Surrogate-model predictions

* Pm-3m SmRh(111) on Pm-3m CsPbBr3(100): estimated r2SCAN+rVV10 (remark: this method failed a lab check: work of separation) work of separation per unit area 1.38 J m-2
* Fd-3m NdPt2(100) on Immm Li2PdO2(001): estimated r2SCAN+rVV10 (remark: this method failed a lab check: work of separation) work of separation per unit area 1.58 J m-2
* Pm-3m KMgF3 (100) with a Pnma CaTiO3 (010) overlayer: estimated r2SCAN+rVV10 work of separation per unit area 1.85 J m-2
* I-42m Cu2ZnGeSe4 (101) with a Pm-3m NbIr3 (100) overlayer: estimated r2SCAN+rVV10 (remark: this method failed a lab check: work of separation) work of separation per unit area 2.97 J m-2